Task: estimate the ML-r²SCAN result for the GaN(10-10)/Nb3Te interface.
Answer: γ_int 1.0 J m-2